Formula & Symmetry & System & Method & Remark & Result \\
\hline
amorphous Se0.54Si0.19S0.18Ge0.09 & - & - & ML-r2SCAN+D3 & a learned potential made the glass & predicted band gap (tail states excluded) 2.12 eV \\
LaMg3(111) on a GeS(001) substrate & - & - & ML-r2SCAN+rVV10 & this method failed a lab check & work of separation 1.97 J m⁻² \\
Mn2CrSbO6 & P-1, #2 & - & ML-HSE06 hybrid DFT & - & ε_inf 4.39 \\
W31In(211) surface & Fm-3m, #225 & - & ML-r2SCAN meta-GGA & - & specific surface energy 3.63 J m⁻² \\
NaCuInF6 & Cm & - & ML-r2SCAN meta-GGA & - & predicted bandgap 1.31 eV \\
monolayer TiS3 on WSi2(110) & - & - & ML-r2SCAN+rVV10 with HSE06 band edges & this method failed a lab check & Schottky barrier Φn 0.14 eV \\
Cu4Sn3Ge & P-6m2, #187 & - & ML-r2SCAN meta-GGA & - & bulk elastic modulus 94 GPa \\
CuMg8Zn6AlTe16 & I-42m, #121 & - & ML-r2SCAN meta-GGA & - & bulk elastic modulus 42.5 GPa \\
amorphous Si69Al17Ti14 oxide & - & - & ML-HSE06 hybrid DFT & a learned potential made the glass & predicted energy gap including band tails 4.62 eV \\
Ag2F(10-10)/Bi2S3(100) & - & - & ML-r2SCAN+rVV10 with HSE06 band edges & this method failed a lab check & Schottky barrier Φn 0.09 eV \\
Ag2ZnSnSe2S2 & Pc & (010) surface & ML-r2SCAN meta-GGA & - & meta-GGA (r2SCAN) adsorption energy for *N 2.39 eV \\
PdCuAuGa & Pmmm & neutral Pd vacancy, Pd-rich & ML-r2SCAN meta-GGA & - & formation enthalpy 1.18 eV \\
film of V(110) on PtCoO2(11−20) (delafossite type) & - & - & ML-r2SCAN+rVV10 & this method failed a lab check & work of separation 4.83 J m⁻² \\
Li2(BCl4)Cl(11-1) surface & C2/c, #15 & - & ML-r2SCAN meta-GGA & - & ionization energy 7.71 eV \\
amorphous Bi0.52Pb0.33Ba0.15O1.26 & - & - & ML-r2SCAN+rVV10 & a learned potential made the glass & formation energy per atom -1.46 eV/atom \\
gallium tantalate & Pnc2, #30 & - & ML-HSE06 hybrid DFT & - & ε_inf 4.36 \\
amorphous Sn0.41Zn0.39In0.2Ox & - & - & ML-r2SCAN+rVV10 & a learned potential made the glass & density ρ 6.40 g/cm^3 \\
NaTm(SO4)2 & P21/m & - & ML-r2SCAN+U & without LO-TO splitting & maximum zone-center phonon frequency (no LO-TO splitting) 1281 cm^-1 \\
Ag2BeSnS4 & I-4, #82 & Ga_Be & ML-HSE06 hybrid DFT & further charges may be stable & trap level Et − Ev (+/0) 2.04 eV \\
Sc2Ga4CuAg12 & R3m & - & ML-r2SCAN meta-GGA & - & predicted bandgap 0.00 eV \\
SiGe (96.875% Ge)/SiGe (68.75% Ge) heterostructure, pseudomorphic on Si0.03Ge0.97(001) & - & - & ML-HSE06 + spin-orbit coupling & this method failed a lab check & valence band offset of Si0.03125Ge0.96875 with respect to Si0.3125Ge0.6875 0.17 eV \\
Mg2Mn3Co & R-3m, #166 & - & ML-r2SCAN meta-GGA & - & shear modulus μ 56 GPa \\
Cu3NbSe4(110) on a CaCrO4(100) substrate & - & - & ML-r2SCAN+rVV10 & this method failed a lab check & work of separation 0.57 J m⁻² \\
Fr2SeBr4Cl2 & I4/mmm, #139 & - & ML-r2SCAN+rVV10 & - & effective hole mass 1.60 m_0 \\